These calculated values have been blurred a little, so none is exact.

In approximate r²SCAN, the metastable (1+/0) level relative to the valence band maximum associated with the N_{O}–Sr_{Hf} complex in monoclinic HfO₂ (P2₁/c) (remark: N_O–Sr_Hf(0) has rearranged away from the named sites; the host may rearrange around N_O–Sr_Hf(0)) is 0.4 eV.
[approximate HSE] The metastable (2+/1+) level relative to the valence band maximum for the Ge_{Ga}–Hᵢ complex in alpha-GaN is about 2.9 eV.
Approximate r²SCAN predicts the metastable (2-/3-) level relative to the valence band maximum for the Mg_{Hf}–v_{O} complex in o-HfO₂ (Pca2₁) to be 4.9 eV.
Based on approximate HSE, the metastable (2+/1+) level relative to the valence band maximum for a N_{O} center in cubic Sc₂O₃ (Ia3̄) is estimated at about 1.57 eV.
With the approximate r²SCAN functional, the metastable (0/1-) level relative to the valence band maximum for the Sc_{Hf}–Y_{Hf} complex in monoclinic HfO₂ (P2₁/c) works out to 0.43 eV.
Note that the approximate HSE metastable (0/1-) level relative to the valence band maximum for As on Si's site next to interstitial H in α-quartz SiO2 (P3221) is 7.40 eV.
The approximate r²SCAN metastable (1-/2-) level relative to the valence band maximum for Ge on Y's site next to a vacancy of Y in cubic Y2O3 (Ia-3) is about 0.59 eV.
The metastable (1+/0) level relative to the valence band maximum obtained with approximate r²SCAN for N on O's site next to N on O's site in rutile SnO2 (P42/mnm) is about 0.95 eV.
What does approximate HSE give for the metastable (0/1-) level relative to the valence band maximum of the Mg_{Ti}–Hᵢ complex in tetragonal SrTiO₃ (I4/mcm) (remark: sensitive to the host's soft mode; the perfect host can distort, which the reference lacks)? about 0.52 eV.
Next is the Ca_{Hf}–Ca_{Hf} complex in monoclinic HfO₂, where approximate r²SCAN puts the metastable (3-/4-) level relative to the valence band maximum at 1.3 eV.
The value we adopt for the approximate r²SCAN metastable (1-/2-) level relative to the valence band maximum of a v_{Hf} center in hafnon (HfSiO₄) is about 0.97 eV.
With exchange and correlation described by approximate r²SCAN, the metastable (2-/3-) level relative to the valence band maximum for the Sr_{Hf}–Y_{Hf} complex in m-HfO₂ is 0.7 eV.
